Machine-learning estimates, not calculations

With ML-r2SCAN+rVV10, we obtain for Pm-3m ZrRu(111) on P-3m1 La2O3(0001) (remark: this method failed a lab check: work of separation) a work of separation (WoS) of 2 J/m2.
Calculations on a Nd(0001) (P6_3/mmc)/YH2(110) (Fm-3m) stack with ML-r2SCAN+rVV10 yield a work of separation (WoS) of 1.6 J/m2.
Calculations on a Ru7B3(11-20) (P6_3mc)/Mo(100) (Im-3m) stack with ML-r2SCAN+rVV10 yield a work of separation (WoS) of 5.6 J/m2.
Calculations on a BP(100) (F-43m)/Cs2SnCl6(100) (Fm-3m) stack with ML-r2SCAN+rVV10 yield a work of separation (WoS) of 0.2 J/m2.